Approximate values from a learned model for possibly hypothetical materials (not first-principles results):

a VNi3/ZnTe(110) Schottky contact was studied in ML-DFT-r2SCAN, where its interface energy equals 1.27 J/m². a (10-14)-oriented Li4Pm2GaAl surface (R-3m) was studied in ML-DFT-r2SCAN, where its surface energy equals 0.98 J/m². The (310) surface of Ba3Zn2Ga3 (Cmcm) was studied in ML-DFT-r2SCAN, where its work function equals 2.66 eV. bilayer ZrTe2 was studied in ML-r2SCAN+rVV10 (remark: this method failed a lab check), where its work of separation equals 0.323 J/m². Within ML-DFT-r2SCAN, a-TaO1.757N0.495 (remark: a learned potential made the glass) is found to have a formation energy of -2.32 eV/atom. Cr at infinite dilution in 3C-silver was studied in ML-DFT-r2SCAN, where its heat of solution from its element equals 0.70 eV. A neutral U vacancy in Na3Pb2USe6 (P4/m) (U-rich) was studied in ML-r2SCAN+rVV10, where its formation energy equals 7.50 eV. Within ML-r2SCAN+rVV10, the C15 YRh2(110)/cubic BaF2(111) interface, lattice match 2 (remark: this method failed a lab check) is found to have a work of separation of 1.01 J/m². Within ML-DFT-PBEsol, SrAl4ThN6 (Cm) is found to have an electronic permittivity of 5.81. a WC/c-BN(001) Schottky contact was studied in ML-r2SCAN with HSE06 band edges (remark: this method failed a lab check), where its electron barrier equals 2.88 eV. Within ML-r2SCAN+rVV10, Sn(SCN)F (Pnma) is found to have a hole mass of 1.12 m_e. the LaxBi1−xScO3 (x = 0.5)/NaSbO3 heterojunction, pseudomorphic on SrTiO3(001) was studied in an ML model of a dielectric-dependent hybrid + spin-orbit coupling (remark: this method failed a lab check), where its hole barrier from the first layer into the second equals 1.69 eV. Within ML-DFT-r2SCAN, C3H5N7O2 (Cc) is found to have a formation energy of -0.01 eV per atom. The (0001) surface of Rh4S3 (R-3m) was studied in ML-r2SCAN+rVV10, where its work function equals 5.44 eV. a Nb4N5/diamond(111) Schottky contact was studied in ML-DFT-r2SCAN, where its interface energy equals 3.63 J/m². Ac2Ti7H4RuSe17 (Amm2) was studied in ML-rev-vdW-DF2, where its formation energy equals -1.11 eV per atom. Within ML-DFT-r2SCAN, AlAgGa (Imma) is found to have a predicted band gap of 0.00 eV. Within an ML model of a dielectric-dependent hybrid + spin-orbit coupling, the CaSnO3/SrxCa1−xHfO3 (x = 0.5) heterojunction, pseudomorphic on SrTiO3(001) (remark: this method failed a lab check) is found to have an electron barrier from the first layer into the second of 1.70 eV. an a-Al0.6Si0.4O0.38N0.88 gate dielectric on SiGe was studied in ML-r2SCAN with hybrid band edges (remark: a learned potential made the glass; this method failed a lab check), where its electron barrier equals 1.82 eV. Within ML-r2SCAN with HSE06 band edges, Cl on O's site in CuInW2O8 (C2/c) (in the growth that favours it most) (remark: further charges may be stable) is found to have a formation energy with Fermi level in mid gap of 2.54 eV. Within ML-DFT-r2SCAN, TaV2Ga2 (P4/mmm) is found to have a plasma frequency of 3.45 eV. a (010)-oriented ZnAlOP surface (Pca2_1) was studied in ML-DFT-r2SCAN, where its ionization potential equals 5.25 eV. the Mg0.375Cd0.0625Zn0.5625O/CdxZn1−xO (x = 0.0625) heterojunction, pseudomorphic on ZnO(10−10) was studied in ML-HSE06 + spin-orbit coupling (remark: this method failed a lab check), where its electron barrier from the first layer into the second equals -0.46 eV. amorphous (Al2O3)0.667(MgO)0.233(SiO2)0.1 was studied in ML-DFT-r2SCAN (remark: a learned potential made the glass), where its predicted gap with tail states equals 4.01 eV. the orthorhombic YCuS2(100)/rhombohedral LaCuO2(01-12) interface was studied in ML-r2SCAN+rVV10 with HSE06 band edges, where its valence offset (film less substrate) equals 0.88 eV. C12H18N4Cl (P-1) was studied in ML-DFT-HSE06, where its predicted band gap equals 3.97 eV. Within ML-DFT-r2SCAN, Na2InAlS4 (I-4) is found to have a predicted band gap of 3.23 eV. PdPt2In4 (R-3m) was studied in ML-DFT-r2SCAN, where its plasma frequency equals 6.28 eV. a Fe/SiGe(110) Schottky contact was studied in ML-DFT-r2SCAN, where its interface energy equals 3.48 J/m². Within ML-DFT-r2SCAN, CsSeO2I (P2_1/m) is found to have a mean electron effective mass of 0.53 electron masses. Within ML-DFT-r2SCAN, NaKSnO3 (Cmcm) is found to have a hole mass of 3.3 m_e. Within ML-DFT-r2SCAN, a Ru2B3/N-terminated diamond(111) Schottky contact is found to have an interface energy of 4.63 J/m².